a-SiO2-GeO2 (molar ratio 57:43); ML-r2SCAN with HSE06's shift (remark: a learned potential made the glass; this method failed a lab check); predicted Tauc gap 5.74 eV
a-Sb29Te18Se53 (at.%); ML-r2SCAN with HSE06's shift (remark: a learned potential made the glass; this method failed a lab check); predicted Tauc gap 0.96 eV
a-Hf0.92La0.08O0.52N0.96; ML-r2SCAN with HSE06's shift (remark: a learned potential made the glass; this method failed a lab check); predicted Tauc gap 2.99 eV
amorphous Hf60Zr40 oxynitride with 8% N; ML-r2SCAN with HSE06's shift (remark: a learned potential made the glass; this method failed a lab check); predicted Tauc gap 4.23 eV
amorphous Y37Hf34Zr29 oxide; ML-r2SCAN with HSE06's shift (remark: a learned potential made the glass; this method failed a lab check); predicted Tauc gap 5.31 eV
a-ZrO2–Y2O3 (85.1 mol% ZrO2, 14.9 mol% Y2O3); ML-r2SCAN with HSE06's shift (remark: a learned potential made the glass; this method failed a lab check); predicted Tauc gap 5.16 eV
a-Zr0.52Al0.24Si0.19Hf0.05O0.81N0.72; ML-r2SCAN with HSE06's shift (remark: a learned potential made the glass; this method failed a lab check); predicted Tauc gap 3.47 eV
amorphous Zn49Si30Ni21 oxide; ML-r2SCAN with HSE06's shift (remark: a learned potential made the glass; this method failed a lab check); predicted Tauc gap 3.72 eV
a-SiO2–La2O3–CaO–Ta2O5 (77.1 mol% SiO2, 8.4 mol% La2O3, 11.2 mol% CaO, 3.4 mol% Ta2O5); ML-r2SCAN with HSE06's shift (remark: a learned potential made the glass; this method failed a lab check); predicted Tauc gap 6.10 eV
a-Si0.97Al0.03O1.14N0.56; ML-r2SCAN with HSE06's shift (remark: a learned potential made the glass; this method failed a lab check); predicted Tauc gap 5.48 eV
a-Ge26Te53Se21 (at.%); ML-r2SCAN with HSE06's shift (remark: a learned potential made the glass; this method failed a lab check); predicted Tauc gap 0.78 eV
a-La0.53Y0.47O1.15N0.24; ML-r2SCAN with HSE06's shift (remark: a learned potential made the glass; this method failed a lab check); predicted Tauc gap 3.23 eV
a-Ta2O5–TiO2–HfO2 (32.5 mol% Ta2O5, 42.4 mol% TiO2, 25.2 mol% HfO2); ML-r2SCAN with HSE06's shift (remark: a learned potential made the glass; this method failed a lab check); predicted Tauc gap 4.34 eV
a-Al2O3–TeO2–ZrO2–SrO (39.9 mol% Al2O3, 22.4 mol% TeO2, 22.4 mol% ZrO2, 15.4 mol% SrO); ML-r2SCAN with HSE06's shift (remark: a learned potential made the glass; this method failed a lab check); predicted Tauc gap 4.52 eV
a-W0.41Hf0.33Ta0.26O1.04N; ML-r2SCAN with HSE06's shift (remark: a learned potential made the glass; this method failed a lab check); predicted Tauc gap 3.01 eV
amorphous B46Al27Ir17Si10 oxide; ML-r2SCAN with HSE06's shift (remark: a learned potential made the glass; this method failed a lab check); predicted Tauc gap 4.86 eV
amorphous Hf62B21K10Zn7 oxynitride with 30% N; ML-r2SCAN with HSE06's shift (remark: a learned potential made the glass; this method failed a lab check); predicted Tauc gap 3.82 eV
a-Si0.68Ta0.26Sr0.06O1.45N0.41; ML-r2SCAN with HSE06's shift (remark: a learned potential made the glass; this method failed a lab check); predicted Tauc gap 4.10 eV
a-W20Nb7Si73 (at.%); ML-r2SCAN with HSE06's shift (remark: a learned potential made the glass; this method failed a lab check); predicted Tauc gap 2.20 eV
amorphous Si29Ga19S37Te15; ML-r2SCAN with HSE06's shift (remark: a learned potential made the glass; this method failed a lab check); predicted Tauc gap 1.58 eV
a-As23P29S48 (at.%); ML-r2SCAN with HSE06's shift (remark: a learned potential made the glass; this method failed a lab check); predicted Tauc gap 1.96 eV
W82Ge18 metallic glass (at.%); ML-r2SCAN with HSE06's shift (remark: a learned potential made the glass; this method failed a lab check); predicted Tauc gap 2.84 eV
a-ZrO2–Y2O3–La2O3 (85.1 mol% ZrO2, 9.2 mol% Y2O3, 5.7 mol% La2O3); ML-r2SCAN with HSE06's shift (remark: a learned potential made the glass; this method failed a lab check); predicted Tauc gap 5.18 eV
amorphous Zr33Ti27Ta22Hf18 oxide; ML-r2SCAN with HSE06's shift (remark: a learned potential made the glass; this method failed a lab check); predicted Tauc gap 4.39 eV
a-SiO2–B2O3–ZrO2–P2O5 (57.3 mol% SiO2, 12.2 mol% B2O3, 20.7 mol% ZrO2, 9.8 mol% P2O5); ML-r2SCAN with HSE06's shift (remark: a learned potential made the glass; this method failed a lab check); predicted Tauc gap 6.07 eV
a-La2O3–ZrO2–Sc2O3–TiO2 (33.1 mol% La2O3, 27.9 mol% ZrO2, 14 mol% Sc2O3, 25 mol% TiO2); ML-r2SCAN with HSE06's shift (remark: a learned potential made the glass; this method failed a lab check); predicted Tauc gap 4.70 eV
amorphous As16P26Se58; ML-r2SCAN with HSE06's shift (remark: a learned potential made the glass; this method failed a lab check); predicted Tauc gap 1.66 eV
a-In39Te36Se25 (at.%); ML-r2SCAN with HSE06's shift (remark: a learned potential made the glass; this method failed a lab check); predicted Tauc gap 0.96 eV
a-WO3–SiO2–TiO2–CaO (40 mol% WO3, 34 mol% SiO2, 21 mol% TiO2, 5 mol% CaO); ML-r2SCAN with HSE06's shift (remark: a learned potential made the glass; this method failed a lab check); predicted Tauc gap 4.27 eV
amorphous Ta87Al13 oxynitride with 47% N; ML-r2SCAN with HSE06's shift (remark: a learned potential made the glass; this method failed a lab check); predicted Tauc gap 3.26 eV
a-Ge58Te16Se26 (at.%); ML-r2SCAN with HSE06's shift (remark: a learned potential made the glass; this method failed a lab check); predicted Tauc gap 0.46 eV
a-Ge25As12Se63 (at.%); ML-r2SCAN with HSE06's shift (remark: a learned potential made the glass; this method failed a lab check); predicted Tauc gap 1.58 eV